formula & functional & remark & result \\
\hline
iron–InGaAs2(001) interface & ML-r2SCAN with HSE06 band edges & this method failed a lab check & electron injection barrier -0.1 eV \\
β-Al0.75In0.5Ga0.75O3/β-Al1.25Ga0.75O3 interface, (010) orientation, at the in-plane lattice constant of β-Al1.5In0.25Ga0.25O3 & an ML model of a dielectric-dependent hybrid + SOC & this method failed a lab check & ΔEc (β-Al1.25Ga0.75O3 relative to β-Al0.75In0.5Ga0.75O3) 1.5 eV \\